Surrogate-model predictions

KBiS2(10-14) (R-3m)/Nb2Se9(001) (P-1) interface by ML-r2SCAN+rVV10 -> W_sep 0.3 J/m2
P4/mbm YB4(001) on I4/mcm Mo5Si3(100) by ML-r2SCAN+rVV10 -> W_sep 4.34 J/m2
Cmcm Hf3AlN(010) on I4/m Ta4N5(100) by ML-r2SCAN+rVV10 -> W_sep 3.78 J/m2
PtIn2(111) (Fm-3m)/SrAg5(0001) (P6/mmm) interface by ML-r2SCAN+rVV10 -> W_sep 1.6 J/m2
ScB12(111) (Fm-3m)/LaZn5(0001) (P6/mmm) interface by ML-r2SCAN+rVV10 -> W_sep 4.42 J/m2
Ni3Si(111) (Pm-3m)/Au(100) (Fm-3m) interface by ML-r2SCAN+rVV10 -> W_sep 3.02 J/m2
KAs(001) (P212121)/CdTe(110) (F-43m) interface by ML-r2SCAN+rVV10 -> W_sep 0.47 J/m2
Pd4Se(100) (P-421c)/Zr3Si(100) (P42/n) interface by ML-r2SCAN+rVV10 -> W_sep 4.92 J/m2
La(001)/Si3N4(10−10) (α-silicon nitride structure) by ML-r2SCAN+rVV10 (remark: this method failed its lab check) -> W_sep 3.52 J/m2
Ti(0001) (P63/mmc)/Si(100) (Fd-3m) interface by ML-r2SCAN+rVV10 (remark: this method failed a lab check: work of separation) -> W_sep 3.68 J/m2
RuSi(100) (P213)/RuGe(100) (P213) interface by ML-r2SCAN+rVV10 -> W_sep 4.55 J/m2
SrPd2(110) (Fd-3m)/B13C2(01-12) (R-3m) interface by ML-r2SCAN+rVV10 -> W_sep 3 J/m2
I4/mcm BaTe2(112) on R-3m NaYS2(0001) by ML-r2SCAN+rVV10 -> W_sep 0.55 J/m2
Ti3Al(10-10) (P63/mmc)/CuGaTe2(110) (I-42d) interface by ML-r2SCAN+rVV10 (remark: this method failed a lab check: work of separation) -> W_sep 2.42 J/m2
P6/mmm BaAg5(0001) on Fm-3m Ag(100) by ML-r2SCAN+rVV10 -> W_sep 2.04 J/m2
Pt2Ge3(201) (Pnma)/SrPd5(10-10) (P6/mmm) interface by ML-r2SCAN+rVV10 -> W_sep 3.33 J/m2